Estimated by a model fitted to DFT

Task: estimate the ML-HSE result for interstitial Cu next to interstitial Mn in wurtzite GaN [P63mc].
Answer: E_bind for Fermi level at the conduction band minimum (energy released on pairing) 0.87 eV

Task: estimate the ML-HSE result for a pair made of interstitial Li and interstitial Ni (Li_i–Ni_i) in monoclinic gallium(III) oxide.
Answer: E_bind for neutral defects (energy released on pairing) 0.19 eV

Q: What does ML-predicted HSE give for a pair made of a substitutional Si impurity and interstitial Fe (Si_Ge–Fe_i) in alpha-germanium?
A: The E_bind for Fermi level at the conduction band minimum (energy released on pairing) is 0.09 eV.

Task: estimate the estimated HSE result for As on Si's site next to interstitial K in alpha-quartz SiO2 [P3221].
Answer: E_bind for As_Si^-1 + K_i^+1 -> (As_Si-K_i)^0 (energy released on pairing) 1.72 eV

Q: What does ML-predicted HSE give for a pair made of a substitutional Mo impurity at the Ga site and interstitial Mn (Mo_Ga–Mn_i) in ZB gallium arsenide?
A: The E_bind for neutral defects (energy released on pairing) is 0.85 eV.

Task: estimate the ML-estimated HSE result for a pair made of a substitutional Sn impurity at the Al site and a substitutional Ti impurity at the Al site (Sn_Al–Ti_Al) in wurtzite aluminum nitride.
Answer: E_bind for Sn_Al^-1 + Ti_Al^0 -> (Sn_Al-Ti_Al)^-1 (energy released on pairing) 0.7 eV

Q: What does ML-estimated HSE give for a pair made of a substitutional C impurity at the Al site and a substitutional Ta impurity at the Al site (C_Al–Ta_Al) in rhombohedral LAO [R-3c, no. 167]?
A: The E_bind for C_Al^-2 + Ta_Al^0 -> (C_Al-Ta_Al)^-2 (energy released on pairing) is 1.12 eV.

Task: estimate the ML-predicted HSE result for a pair made of a substitutional La impurity at the Hf site and interstitial Na (La_Hf–Na_i) in hafnium silicate (HfSiO4) [I4_1/amd, no. 141].
Answer: E_bind for Fermi level at the conduction band minimum (energy released on pairing) -0.16 eV

Task: estimate the ML-HSE result for a pair made of a substitutional Au impurity at the Si site and a substitutional Ge impurity at the Si site (Au_Si–Ge_Si) in 4H-silicon carbide.
Answer: E_bind for Au_Si^+1 + Ge_Si^0 -> (Au_Si-Ge_Si)^+1 (energy released on pairing) -0.07 eV

Q: What does ML-predicted HSE give for a pair made of a substitutional Cl impurity at the S site and a substitutional Sn impurity at the Mo site (Cl_S–Sn_Mo) in 2H-molybdenum disulphide?
A: The E_bind for Fermi level in the middle of the gap (energy released on pairing) is 1.36 eV.

Q: What does estimated HSE give for a pair made of a substitutional Sn impurity at the Mg site and interstitial F (Sn_Mg–F_i) in rocksalt magnesium oxide?
A: The E_bind for Sn_Mg^+2 + F_i^-1 -> (Sn_Mg-F_i)^+1 (energy released on pairing) is 1.02 eV.

Q: What does ML-estimated HSE give for a pair made of a substitutional Ag impurity at the Hf site and a substitutional Cu impurity at the Hf site (Ag_Hf–Cu_Hf) in monoclinic hafnia [P2_1/c, no. 14]?
A: The E_bind for Ag_Hf^-2 + Cu_Hf^-1 -> (Ag_Hf-Cu_Hf)^-3 (energy released on pairing) is 0.72 eV.

Q: What does ML-estimated HSE give for a pair made of a substitutional P impurity at the O site and interstitial F (P_O–F_i) in cuprite copper(I) oxide?
A: The E_bind for Fermi level at the conduction band minimum (energy released on pairing) is -0.31 eV.

Task: estimate the ML-estimated HSE result for Se on Te's site next to interstitial Be in zinc-blende CdTe [F-43m].
Answer: E_bind for Se_Te^0 + Be_i^0 -> (Se_Te-Be_i)^0 (energy released on pairing) 0.28 eV

Task: estimate the ML-HSE result for a pair made of a substitutional Y impurity at the Zr site and interstitial Cu (Y_Zr–Cu_i) in monoclinic zirconium dioxide [P2_1/c, no. 14].
Answer: E_bind for Y_Zr^-1 + Cu_i^+1 -> (Y_Zr-Cu_i)^0 (energy released on pairing) 0.33 eV

Q: What does ML-HSE give for Ga on O's site next to Y on Be's site in wurtzite BeO [P63mc]?
A: The E_bind for Ga_O^0 + Y_Be^+1 -> (Ga_O-Y_Be)^+1 (energy released on pairing) is 1.6 eV.